Formula, Method, Remark, Vth change [V]
amorphous SiO2/HfO2 interface modified by an oxide layer of 75 at.% Zr and 25 at.% U on a cation basis, ML-DFT (r2SCAN), a learned potential made the glass; this method failed a lab check; the HfO2 is largely crystalline, -0.145
amorphous SiO2/HfO2 interface modified by an oxide layer of 50 at.% Nd and 50 at.% Ge on a cation basis, ML-DFT (r2SCAN), a learned potential made the glass; this method failed a lab check; the HfO2 is largely crystalline, -0.319